Estimates from a network trained on simulations for possibly hypothetical materials (not simulated directly):

When trigonal ScIr3Te2 (No. 164) is calculated with ML-r2SCAN, the hydrostatic bulk modulus is 115 GPa.

When tetragonal TaSb (No. 109) is calculated with ML-PBEsol, the volume is 20.3 Å³ per atom.

When hexagonal LuIn3CoB (No. 191) is calculated with ML-r2SCAN, the states at Fermi level is 0.312 per eV per atom.

When Cs2SnIBrCl2 (I4mm) is calculated with ML-r2SCAN+rVV10, the hole mass (in the ab plane) is 0.163 m_e.

When tetragonal MgRh5In4 (No. 123) is calculated with ML-r2SCAN, the hydrostatic bulk modulus is 164 GPa.

We ran ML-r2SCAN on ZrZn5Ni8Pt (Immm) and found that its cohesive energy is 4.02 eV/atom.

When rhombohedral Sr3Au8In (No. 148) is calculated with ML-r2SCAN, the reflectance (650 nm) is 66.1 %.

We ran ML-r2SCAN+rVV10 and r2SCAN on CeS2 (P21) and found that its elastic constant (C13) is 45 GPa.